Machine-learning estimates, not calculations

Within ML-estimated r²SCAN+rVV10, YAg(111) [Pm-3m] on top of LiCl(100) [Fm-3m] (remark: this method failed a lab check: work of separation) is found to have an interface separation energy of 0.5 J/m2.